{"formula": "a-Ta0.8Mg0.2O2.2/3C-SiC gate stack", "xc": "ML-r2SCAN with hybrid band edges", "remark": "a learned potential made the glass; this method failed a lab check", "electron barrier [eV]": 1.61}
{"formula": "Ti4NbCo5", "sg": "P4/mmm", "case": "(211) surface", "xc": "ML-DFT-r2SCAN", "work function [eV]": 3.82}
{"formula": "full-Heusler Co2FeAl (100) on orthorhombic TiSi (001)", "xc": "ML-r2SCAN+rVV10", "remark": "this method failed a lab check", "work of separation [J/m²]": 4.50}
{"formula": "a-SiAlHfOx (Si:Al:Hf = 54:36:10)", "xc": "ML-r2SCAN with HSE06's shift", "remark": "a learned potential made the glass; this method failed a lab check", "predicted Tauc gap [eV]": 6.30}
{"formula": "a-WBSiOx (W:B:Si = 50:29:21)", "xc": "ML-r2SCAN+rVV10", "remark": "a learned potential made the glass", "density [g/cm³]": 4.13}
{"formula": "CuZn (110)/KCl (001) stack", "xc": "ML-r2SCAN+rVV10 with HSE06 band edges", "electron barrier [eV]": 3.38}
{"formula": "Cd2SeS", "sg": "P3m1", "case": "hydrogen substituting for sulfur", "xc": "ML-DFT-HSE06", "remark": "further charges may be stable", "transition level above valence band (+1/0) [eV]": 1.68}
{"formula": "strontium aluminum telluride (SrAl2Te4)", "sg": "P4/nbm", "xc": "ML-r2SCAN+rVV10", "electron effective mass [m_e]": 0.30}
{"formula": "calcium platinum silicide (Ca2Pt3Si)", "sg": "R-3m", "case": "(01-15) slab", "xc": "ML-DFT-r2SCAN", "work function [eV]": 3.33}
{"formula": "CrNiRu intermetallic", "sg": "P21/m", "xc": "ML-DFT-r2SCAN", "predicted band gap [eV]": 0.00}
{"formula": "TiC (100)/PdSe2 monolayer contact", "xc": "ML-r2SCAN+rVV10 with HSE06 band edges", "remark": "this method failed a lab check", "electron barrier [eV]": 0.93}
{"formula": "Ti6Te3Ir3PbO2", "sg": "C2/m", "case": "paired Ti-on-Ir and Ir-on-Ti antisites, charge: 0", "xc": "ML-DFT-r2SCAN", "energy to exchange two nearby atoms [eV]": 1.95}
{"formula": "a-ZrO2–crystalline Ta3Zn interface", "xc": "ML-DFT-r2SCAN", "remark": "a learned potential made the glass", "unrelaxed work of separation [J/m²]": 3.61}
{"formula": "PbRhNb intermetallic", "sg": "P21/c", "case": "(001) slab", "xc": "ML-DFT-r2SCAN", "work function [eV]": 4.13}
{"formula": "CaV2O4", "sg": "P21/m", "case": "at 300 K", "xc": "ML-r2SCAN+U", "isotopically pure lattice thermal conductivity [W/(m K)]": 11.8}
{"formula": "BaSrCaWO6", "sg": "Pc", "xc": "ML-DFT-r2SCAN", "bulk modulus [GPa]": 124}